Machine-learning estimates, not calculations

ML-HSE06 run on In0.5Ga0.5As, with In and Ga in alternate (001) planes (the real alloy is mostly random), Ba on Ga's site next to a vacancy of In (remark: shallow levels aren't counted) finished: transition level above valence band (0/-1) = 0.52 eV